(C8H6O4)(C4H4S2) (Cm, No. 8) | ML-r²SCAN+rVV10 shifted to the HSE06 gap | lowest photon energy with direct absorption coefficient α_dir ≥ 1 μm⁻¹: 4.0 eV
BaY2Bi7O11F7 (P1, No. 1) | ML-r²SCAN+rVV10 shifted to the HSE06 gap | lowest photon energy with direct absorption coefficient α_dir ≥ 1 μm⁻¹: 3.9 eV
SrMg2Se4 (Immm) | ML-r²SCAN+rVV10 shifted to the HSE06 gap | lowest photon energy with direct absorption coefficient α_dir ≥ 1 μm⁻¹: 2.3 eV
Sr4Nb2O9 (P-3c1, No. 165) | ML-r²SCAN shifted to the HSE06 gap | lowest photon energy with direct absorption coefficient α_dir ≥ 1 μm⁻¹: 5.5 eV
K2AlCuIrCl2F10 (P2, No. 3) | ML-r²SCAN+rVV10 shifted to the HSE06 gap | lowest photon energy with direct absorption coefficient α_dir ≥ 1 μm⁻¹: 1.8 eV
Mg3Ge3PN4 (C2) | ML-r²SCAN shifted to the HSE06 gap | lowest photon energy with direct absorption coefficient α_dir ≥ 1 μm⁻¹: 2.6 eV
Rb2CdPdCl6 (Cm, No. 8) | ML-r²SCAN+rVV10 shifted to the HSE06 gap | lowest photon energy with direct absorption coefficient α_dir ≥ 1 μm⁻¹: 2.9 eV
C16H17N (P21, No. 4) | ML-r²SCAN+rVV10 shifted to the HSE06 gap | lowest photon energy with direct absorption coefficient α_dir ≥ 1 μm⁻¹: 4.4 eV
zirconium nitride bromide (ZrNBr) (Pmmn, No. 59) | ML-r²SCAN+rVV10 shifted to the HSE06 gap | lowest photon energy with direct absorption coefficient α_dir ≥ 1 μm⁻¹: 3.0 eV
AgSr(MnF4)2 (Ccce) | ML-r²SCAN shifted to the HSE06 gap | lowest photon energy with direct absorption coefficient α_dir ≥ 1 μm⁻¹: 1.6 eV
CoRh2Se4 (Fd-3m) | ML-r²SCAN shifted to the HSE06 gap | lowest photon energy with direct absorption coefficient α_dir ≥ 1 μm⁻¹: 1.3 eV
K(NH3)Cl (Cmc21, No. 36) | ML-r²SCAN+rVV10 shifted to the HSE06 gap | lowest photon energy with direct absorption coefficient α_dir ≥ 1 μm⁻¹: 6.2 eV